At the ML-r2SCAN+rVV10 level, Ti(0001) on top of SiO2(110) (I-42d) (remark: this method failed a lab check) shows an interfacial work of separation of 2.90 J/m^2. At the ML-r2SCAN+rVV10 level, Pm-3m PbTiO3(100) on Immm CsO(010) (remark: this method failed a lab check) shows an interfacial work of separation of 1.10 J/m^2. According to ML-r2SCAN+rVV10, VRh3(110) on top of BiScO3(010) (remark: this method failed a lab check) has an interfacial work of separation of 2.60 J/m^2. At the ML-r2SCAN+rVV10 level, NbB(010) on top of SrTiO3(100), lattice match 3 (remark: this method failed a lab check) shows an interfacial work of separation of 2.95 J/m^2.